Rough figures, taken from calculations and perturbed at random

| Compound | Space group | Case | Theory | Remark | Migration barrier (in all three dimensions) [eV] |
|---|---|---|---|---|---|
| bixbyite In2O3 | - | interstitial aluminum diffusion, +3 charge state | approximate r2SCAN | - | 1.59 |
| LaAlO3 | R-3c | Sb migration by the interstitial mechanism, rhombohedral, charge +1 | approximate r2SCAN | r2SCAN's barrier changed by -0.58 eV from the smaller supercell to the larger, so it may not be converged in the cell's size; The lowest form's or the saddle's largest moves, in the smaller cell and then in HSE06, add up to over 0.8 Å, so HSE06's value is less sure | 1.62 |
| zincblende ZnS | - | interstitial copper diffusion, +1 charge state | approximate r2SCAN | - | 0.42 |
| 3C-SiC | - | interstitial zirconium diffusion, +2 charge state | approximate r2SCAN | If the spin changes on the way, to 2 unpaired electrons, the barrier in r2SCAN could be as low as 1.84 eV | 2.01 |